# Approximate values from a learned model for real and hypothetical materials (not simulated directly)

ML-r2SCAN gives MnAl8Fe5GeMo [P1] a bulk modulus K of 126 GPa.